Neural-network predictions (not first-principles results):

| compound | symmetry | system | method | remark | result |
|---|---|---|---|---|---|
| V | Im-3m | dilute Pt solute | ML-DFT (r2SCAN) | - | E_sol relative to the pure solute element -2.3 eV |
| melt-quenched amorphous Al₂₀.₉Si₁₁.₅Sc₈.₆O₄₃.₁N₁₆ | - | - | ML-r²SCAN+rVV10 | a learned potential made the glass | formation energy -2.7 eV/atom |
| Pd₂₀Te₇(011̄2)/YPO₄(110) contact | - | - | ML-r²SCAN+rVV10 with HSE06 band edges | this method failed a lab check | Schottky barrier height for electrons 3.7 eV |
| KC₃O₃ | P42₁2 | - | ML-DFT (r2SCAN) | - | hole mass 7 mₑ |
| LiCoNpO3 | P21/m | - | ML-r²SCAN+rVV10 | - | ΔHf -2.4 eV/atom |
| Cu₂SiH₃ | Cmc2₁ | - | ML-DFT (r2SCAN) | - | κL (avg., isotopically pure, 300 K, r2SCAN-BTE) 2.2 W/mK |
| magnesium hexafluorosilicate | R3̄ | - | ML-DFT (r2SCAN) | - | optical dielectric constant calculated with r2SCAN 1.9 |
| Li₂CaPbO₄(001) surface | I4̄2m | - | ML-DFT (r2SCAN) | - | ionization potential 5.4 eV |
| amorphous Ti0.7Sc0.3O1.85 on 4H-SiC | - | - | ML-r²SCAN with hybrid band edges | a learned potential made the glass; this method failed a lab check | conduction-band offset (Ti₀.₇Sc₀.₃O₁.₈₅ minus 4H-SiC) -0.3 eV |
| Lu3Hf on amorphous HfO2 | - | - | ML-DFT (r2SCAN) | a learned potential made the glass | unrelaxed work of separation 4.1 J/m2 |
| VZn₈Ni₃O₂ | P312 | interstitial O (Oᵢ) diffusion, path: the easiest | ML-r²SCAN on a learned potential's paths | - | activation energy for migration 1.0 eV |
| Ta₂Ti₃Ge₁₅ | I4/mmm | - | ML-DFT (r2SCAN) | - | room-temperature resistivity 38 micro-ohm cm |
| K8FeBN4Cl2 | Fmm2 | (100) surface | ML-DFT (r2SCAN) | - | ionization potential 1.8 eV |
| amorphous GaErO₃/GaN interface | - | - | ML-r²SCAN with hybrid band edges | a learned potential made the glass; this method failed a lab check; 4f levels left out | conduction-band offset (GaErO₃ minus GaN) 1.0 eV |
| Zr2Rh on AlAs(001) | - | - | ML-r²SCAN with HSE06 band edges | this method failed a lab check | Schottky barrier height for electrons 0.7 eV |
| Ag2VO(As2O7) | P21/c | (001) surface, from the bulk band edges | ML-hybrid DFT (HSE06) | - | ionization potential 7.5 eV |